Surrogate-model predictions

compound  functional  remark  work of separation [J/m²]
trigonal Te (10-10) on trigonal SrMg$_{2}$As$_{2}$ (10-11)  estimated r²SCAN+rVV10  -  0.44
tetragonal Cu$_{2}$HgSiTe$_{4}$ (001) on tetragonal AgInS$_{2}$ (101)  estimated r²SCAN+rVV10  -  0.49
hexagonal WN (10-10) on cubic Ge (111)  estimated r²SCAN+rVV10  this method failed a lab check: work of separation  1.42
cubic YIr$_{2}$ (110) on cubic KBr (110)  estimated r²SCAN+rVV10  this method failed a lab check: work of separation  0.74
Td-TaIrTe$_{4}$ (001) on t-HfO$_{2}$ (001)  estimated r²SCAN+rVV10  this method failed a lab check: work of separation  0.3
Nb-ended Nb$_{2}$AlC (0001) covered by Ca (111)  estimated r²SCAN+rVV10  this method has passed no lab check, and failed one on pairs that react  2.31
trigonal SiO$_{2}$ (01-11) on orthorhombic P$_{2}$O$_{5}$ (100)  estimated r²SCAN+rVV10  -  0.29
HfSi (210) covered by Ni (001)  estimated r²SCAN+rVV10  this method has passed no lab check, and failed one on pairs that react  4.18
hexagonal Tc (10-11) on hexagonal ZnO (11-20)  estimated r²SCAN+rVV10  this method failed a lab check: work of separation  2.41
hexagonal TiB$_{2}$ (0001) on loellingite FeAs$_{2}$ (001)  estimated r²SCAN+rVV10  this method failed a lab check: work of separation  4.7
orthorhombic Ni$_{2}$Si (100) on monoclinic SrBi$_{2}$O$_{4}$ (100)  estimated r²SCAN+rVV10  this method failed a lab check: work of separation  0.99
Fm-3m ScS(100) on P-6m2 TaN(10-10)  estimated r²SCAN+rVV10  -  1.9